# A fitted model's guesses for materials that may not exist (not first-principles results)

We ran ML-r²SCAN on CaYPd<sub>2</sub>Ga<sub>2</sub> [P-3m1] and found that its predicted band gap is 0.00 eV.
We ran ML-r²SCAN+rVV10 on LaAlN<sub>2</sub> [P4/nmm] and found that its hole mass is 0.84 m_e.
We ran ML-r²SCAN on a learned potential's paths on vacancy-mediated Pb self-diffusion in Pb<sub>3</sub>Al<sub>3</sub>Ge<sub>2</sub>SbO<sub>14</sub> [P321] (ion charge: 2, path: the easiest) and found that its migration barrier is 1.86 eV.
We ran ML-r²SCAN on a Li<sub>4</sub>CaSi<sub>2</sub>S<sub>2</sub>(10-11) slab [P-3m1] and found that its ionization potential is 3.10 eV.
We ran ML-r²SCAN+rVV10 with HSE06 band edges on HfS<sub>2</sub> (0001) [P-3m1] with a Ta<sub>2</sub>C (0001) [P-3m1] overlayer (remark: this method failed a lab check) and found that its electron barrier is 0.20 eV.
We ran ML-r²SCAN+rVV10 on GeCoAl<sub>4</sub> [C2/m] and found that its plasma frequency is 4.59 eV.
When Ga<sub>2</sub>AlS<sub>4</sub> [P6<sub>3</sub>/mmc] is calculated with ML-DD-RSH-CAM with spin-orbit coupling, the predicted band gap is 3.06 eV.
We ran ML-HSE06+SOC on the junction between In<sub>0.4375</sub>Ga<sub>0.5625</sub>As<sub>0.625</sub>P<sub>0.375</sub> and AlGaAs (68.75% Al) on a (001) GaAs substrate (remark: this method failed a lab check) and found that its hole barrier from the first layer into the second is 0.33 eV.
When monolayer Bi2Te3 on Ta(110) is calculated with ML-r²SCAN+rVV10, the unrelaxed work of separation is 3.82 J/m².
We ran ML-r²SCAN on a Ba<sub>12</sub>Zn<sub>5</sub>In(001) slab [I4/mcm] and found that its work function is 2.68 eV.
When non-crystalline As–Se–S (56 at.% As, 21 at.% Se and 23 at.% S) is calculated with ML-r²SCAN+rVV10 (remark: a learned potential made the glass), the formation energy is -0.01 eV/atom.
We ran ML-r²SCAN on non-crystalline SiC (atomic ratio Si:C = 59:41, density 2.537 g/cm³) (remark: a learned potential made the glass) and found that its static dielectric constant is 15.1.
We ran ML-r²SCAN+rVV10 on V<sub>4</sub>Zn<sub>4</sub>GeTeS<sub>11</sub> [C2] and found that its hole mass is 3.9 m_e.
We ran ML-r²SCAN on a Sr<sub>2</sub>FeAlO<sub>5</sub>(010) slab [Ima2] and found that its ionization potential is 4.94 eV.
When non-crystalline Zn-In-Ga-O (cation ratio Zn:In:Ga = 45:36:19) is calculated with ML-r²SCAN+rVV10 (remark: a learned potential made the glass), the formation energy is -1.73 eV/atom.
When MoSeO2F2 [P-31m] is calculated with ML-r²SCAN, the formation energy is -1.78 eV per atom.